# Machine-learning estimates for materials that may not exist

ML-r2SCAN+U run on Ag1 Al7 Fe8 O16 (P1) finished: magnetisation = 0.040 T
ML-r2SCAN shifted to the HSE06 gap run on Mg2 Nb2 O7 (C2/m) finished: onset of direct absorption at 1 per μm = 5.30 eV
ML-r2SCAN run on In1 Pd1 Sn4 (P4/mmm) finished: density = 7.61 g/cm³
ML-r2SCAN run on Ag2 Mg4 Pd4 Rh1 (P4/mmm) finished: density = 7.98 g/cm³